{"formula": "Ca7DyMg3AgSn2", "sg": "C2/m", "xc": "ML-r2SCAN", "ε_2 at 0.5 eV excluding the intraband (Drude) term": 61}
{"formula": "HgIn4Ag15", "sg": "P4/mmm, No. 123", "xc": "ML-r2SCAN", "ε_2 at 0.5 eV excluding the intraband (Drude) term": 68}
{"formula": "In4Rh2Sc5", "sg": "Pbam, No. 55", "xc": "ML-r2SCAN", "ε_2 at 0.5 eV excluding the intraband (Drude) term": 66}
{"formula": "Sc4N3", "sg": "R-3m", "xc": "ML-r²SCAN+rVV10", "ε_2 at 0.5 eV excluding the intraband (Drude) term": 22.0}
{"formula": "Sn5Hf4GeSbC3", "sg": "P-31m, No. 162", "xc": "ML-r2SCAN", "ε_2 at 0.5 eV excluding the intraband (Drude) term": 61}
{"formula": "Y2V6SiB", "sg": "R-3m", "xc": "ML-r2SCAN", "ε_2 at 0.5 eV excluding the intraband (Drude) term": 66}
{"formula": "SnNi9Al4Mn2", "sg": "P2/m, No. 10", "xc": "ML-r2SCAN", "ε_2 at 0.5 eV excluding the intraband (Drude) term": 62}
{"formula": "Ti6N", "sg": "P-31m", "xc": "ML-r2SCAN", "ε_2 at 0.5 eV excluding the intraband (Drude) term": 53}
{"formula": "Mo6LaSe8", "sg": "P2_1, No. 4", "xc": "ML-r²SCAN+rVV10", "ε_2 at 0.5 eV excluding the intraband (Drude) term": 9.2}
{"formula": "AlPtRhSi", "sg": "C2/m, No. 12", "xc": "ML-r2SCAN", "ε_2 at 0.5 eV excluding the intraband (Drude) term": 28.8}
{"formula": "VTa", "sg": "Pm-3m, No. 221", "xc": "ML-r2SCAN", "ε_2 at 0.5 eV excluding the intraband (Drude) term": 57}
{"formula": "YbAs", "sg": "Fm-3m", "xc": "ML-r2SCAN", "ε_2 at 0.5 eV excluding the intraband (Drude) term": 34.7}